Surrogate-model predictions

With ML-r2SCAN+rVV10, we obtain for hexagonal CuS(0001) on a rhombohedral ScCl3(0001) substrate (remark: this method failed a lab check: work of separation) an ideal work of separation (W_sep) of 0.4 J/m2. With ML-r2SCAN+rVV10, we obtain for tetragonal Nb5Se4(100) on a cubic AlAs(110) substrate (remark: this method failed a lab check: work of separation) an ideal work of separation (W_sep) of 0.4 J/m2. With ML-r2SCAN+rVV10, we obtain for CsCl-type PrHg(111) on an orthorhombic BaCO3(100) substrate (remark: this method failed a lab check: work of separation) an ideal work of separation (W_sep) of 1 J/m2. Calculations on P63/mmc Lu(0001) on P63/mmc WS2(0001) with ML-r2SCAN+rVV10 (remark: this method failed a lab check: work of separation) yield an ideal work of separation (W_sep) of 1.7 J/m2.